Estimated by a model fitted to DFT

At the ML-hybrid DFT (HSE06) level, the Mg_{B}–V_{B} complex in zinc-blende boron nitride shows a binding energy (positive if they attract) (Fermi level at the valence band's top) of 2.32 eV.